A fitted model's guesses for possibly hypothetical materials

Within ML-r2SCAN+rVV10 with HSE06 band edges, I-42m Cu2WS4(001) on P63/mmc InGaO3(0001) is found to have a valence band step from InGaO3 to Cu2WS4 of 1.41 eV. nickel monoarsenide (NiAs) (space group P-3m1, No. 164) was studied in ML-r²SCAN, where its unscreened plasma frequency equals 5.80 eV.